Predictions of a model fitted to DFT (not first-principles results)

With ML-r2SCAN, we obtain for La4Nb3GaC6N18 (space group P1) an optical dielectric constant calculated with r2SCAN of 6.16.
Calculations on calcium zirconium oxide (CaZrO3) (space group P4mm) with ML-HSE06 yield an ε_inf of 3.73.
With ML-HSE06, we obtain for SrMg7Cu16W8O48 (space group P-1) an ε_inf of 4.48.
With ML-r2SCAN, we obtain for Fr2PdSe2 (space group Immm) an optical dielectric constant calculated with r2SCAN of 6.14.
With ML-HSE06, on the structure from r²SCAN, we obtain for NaLi3GeO4 (space group Pbam) an ε∞ (HSE06) of 2.63.
Calculations on C14H12N2O3 (space group Cc) with ML-HSE06 yield an ε_inf of 2.98.
With ML-r2SCAN, we obtain for Ag3AuS2 (space group I4132) an ε_inf of 10.5.
Calculations on Ta6TeSBr8Cl6 (space group Cm) with ML-r2SCAN yield an optical dielectric constant calculated with r2SCAN of 5.85.